SrYNi2P2 (10-12) surface (P63/mmc, hexagonal) by ML-RPBE => energy of chlorine adsorption with the revised Perdew–Burke–Ernzerhof (RPBE) functional -2.19 eV
HgSnF6 (110) surface (P-1, triclinic), from the bulk band edges by ML-r2SCAN+U => ionisation energy 9.61 eV
Rh(100) contact to single-layer PdSe2 by ML-r2SCAN+rVV10 with HSE06 band edges (remark: this method failed a lab check) => n-type SBH 0.97 eV
Sr8ZnIn2 (11-1) surface (C2/m, monoclinic) by ML-DFT-PBEsol => surface energy per unit area 0.50 J/m²